ML-r²SCAN+D4 gives InTaTe$_{4}$ [No. 87] an estimated energy gap of 0.03 eV.

ML-r2SCAN meta-GGA predicts that amorphous Y19Ga12Te69 (remark: a learned potential made the glass) has an ε$_{s}$ of 22.1.

ML-HSE06 hybrid DFT gives S$_{\mathrm{Br}}$ in LuTiO$_{3}$Br [No. 12] (remark: further charges may be stable) a (+1/0) donor level above the valence band of 1.53 eV.

ML-r2SCAN meta-GGA predicts that RaSnF6 [R-3] has an estimated energy gap of 6.29 eV.

ML-r2SCAN meta-GGA predicts that Sc$_{3}$In$_{2}$Ag$_{12}$Sn [No. 119] has a shear modulus G of 32.1 GPa.

ML-r2SCAN meta-GGA gives Hf2Si on InAlP2(110) an energy per unit interface area of 0.62 J/m2.

ML-r2SCAN meta-GGA gives a (111) slab of Ca$_{3}$GeO$_{5}$ [No. 130] a specific surface energy of 1.11 J/m2.

ML-r²SCAN with HSE06 band edges gives TiOs on top of GaAs(001) (remark: this method failed a lab check) an n-type barrier height of 0.53 eV.

ML-r2SCAN meta-GGA predicts that a (01$\bar{1}$2) slab of Al$_{6}$MoO$_{12}$ [No. 148] has a specific surface energy of 1.51 J/m2.

ML-r2SCAN meta-GGA predicts that HoMnFe$_{2}$Ge$_{2}$ [No. 115] has a resistivity ρ at 300 K of 65 uOhm cm.

ML-HSE06 hybrid DFT gives a (001) slab of zirconium trisulphide [No. 11] (from the bulk band edges) an ionization potential of 6.66 eV.

ML-r2SCAN meta-GGA gives amorphous W35Se65 (remark: a learned potential made the glass) an ε$_{s}$ of 13.1.

ML-r2SCAN meta-GGA gives PuIn$_{2}$Bi [No. 123] a bulk modulus of 54 GPa.

ML-HSE06 + spin-orbit coupling predicts that the Al$_{0.0625}$Ga$_{0.9375}$As/In$_{0.875}$Al$_{0.125}$P heterojunction on a (001) GaAs substrate (remark: this method failed a lab check) has a VBM of Al$_{0.0625}$Ga$_{0.9375}$As relative to In$_{0.875}$Al$_{0.125}$P of 0.36 eV.

ML-r²SCAN+rVV10 gives LiPr2TaO6 [P21/c] a formation energy of -3.41 eV/atom.

ML-r2SCAN meta-GGA gives V$_{12}$Ge$_{4}$Ru$_{2}$Rh$_{5}$ [No. 166] (remark: without LO-TO splitting) a highest-frequency Γ mode without LO–TO splitting of 310 1/cm.

ML-r2SCAN meta-GGA gives a (0001) slab of Mg$_{2}$PH [No. 166] a specific surface energy of 0.49 J/m2.

an ML model of a calculation of effective masses (r²SCAN on HSE06's structure, without spin-orbit coupling) gives Rb$_{2}$LaCe$_{5}$O$_{11}$N [No. 11] an average effective mass of holes of 8.5 mₑ.

ML-r²SCAN+rVV10 gives C$_{5}$H$_{6}$N$_{3}$NaO$_{7}$ [No. 11] a m$_{h}$ of 7.2 mₑ.

ML-r2SCAN meta-GGA predicts that a (2$\bar{1}$$\bar{1}$2) slab of LaTiAsO$_{6}$ [No. 149] (from the bulk band edges) has an ionization potential of 7.39 eV.

ML-r²SCAN+rVV10 predicts that CaLa$_{2}$GeO$_{6}$ [No. 148] has an electron band mass of 2.9 mₑ.

ML-r2SCAN meta-GGA gives neutral V$_{\mathrm{Ru}}$ in Te$_{3}$Ru$_{3}$Se$_{2}$ [No. 61] (Ru-rich regime) an energy of formation of 0.66 eV.

ML-HSE06 hybrid DFT gives ordered Sn$_{0.25}$Ge$_{0.25}$Si$_{0.5}$ [No. 122] an optical permittivity ε$_{opt}$ of 13.4.

ML-r²SCAN+U predicts that a (110) slab of bismuth scandium oxide [No. 62] (from the bulk band edges) has an ionization potential of 5.42 eV.